Approximate values: calculated results with some random noise added.

The predicted E_mig for 3D diffusion for Ni migration by the interstitial mechanism in CdTe (F-43m, zinc-blende, charge +1, unpaired electrons: 1) (remark: The search reached its limit of time before it had tried every likely hop, so a lower path is likelier than usual), using approximate DFT (r2SCAN), is about 0.06 eV.
The table lists the approximate r2SCAN with hybrid band edges ΔEv (barrier for holes from the semiconductor into the insulator) for a Ba0.7Sc0.3O1.15 gate dielectric on GaN (remark: a learned potential made the glass) as 0.28 eV.
As for a PbI2/MoSe2 heterobilayer (remark: this method failed a lab check: barrier for holes), the barrier height for holes going from the bottom layer to the top layer with approximate r2SCAN+rVV10 with HSE06 band edges comes out at about 0.65 eV.
For As on Si's site next to F on O's site in alpha-quartz SiO2 (P3221), the binding energy (isolated defects minus complex) for Fermi level in the middle of the gap expected from approximate hybrid DFT (HSE06) is about 3.26 eV.
The approximate r2SCAN with HSE06 band edges prediction for the Schottky barrier height for electrons of the V2C/Ge(111) contact (remark: this method failed its lab check) is 0.89 eV.
The approximate DFT (r2SCAN) prediction for the impurity energy at the interface relative to the Si interior of Sb substituting for Ge or Si at the Ge/Si(001) heterointerface (sheet concentration of 0.84×10¹⁴ atoms/cm²) is 0.09 eV.
Checked the approximate r2SCAN+rVV10 with HSE06 band edges Schottky barrier height for electrons for the Zn(0001)/ZrO2(001) (baddeleyite type) interface and got 0.96 eV.
Our approximate DFT (r2SCAN) estimate of the migration barrier Em in the [0 0 1] direction for diffusion of Hf-site Sr via Hf vacancies in polar orthorhombic HfO2 (-6 charge state) is about 2.87 eV.
The approximate hybrid DFT (HSE06) number for the binding energy (isolated defects minus complex) for Fermi level at the valence band maximum of P on Ge's site next to a vacancy of Ge in diamond-cubic Ge (Fd-3m) is 0.6 eV.
We report the approximate DFT (r2SCAN) binding energy (isolated defects minus complex) for N_S^× + v_W^× → (N_S-v_W)^× for the N–vacancy complex (NS–VW) in 2H-WS2 (P6_3/mmc, No. 194) as -0.67 eV.
In approximate DFT (r2SCAN), the interfacial segregation energy relative to bulk In0.5Al0.5P associated with the N-on-P substitutional defect at the interface of In0.5Al0.5P on (001)-oriented In0.5Ga0.5P (sheet concentration of 1.55×10¹⁴ atoms/cm²) is about -0.01 eV.
The approximate DFT (r2SCAN) number for the interfacial segregation energy relative to bulk Al0.25Ga0.75As of interfacial Si occupying Al or Ga lattice sites in the Al0.25Ga0.75As/GaAs(001) heterostructure (sheet concentration of 0.78×10¹⁴ atoms/cm²) is 0.0 eV.
Turning to B_Si at the a-Ti0.50Si0.50/Si contact (plane 2, site 1, 4 Si neighbours, sample 22), the approximate HSE06 (VASP, unrelaxed) impurity segregation energy from the bulk amounts to -0.65 eV.
Estimated binding energy (isolated defects minus complex) for B_Si′ + C_i^• → (B_Si-C_i)^× for B on Si's site next to interstitial C in diamond cubic Si (Fd-3m) (approximate DFT (r2SCAN)): about 1.47 eV.
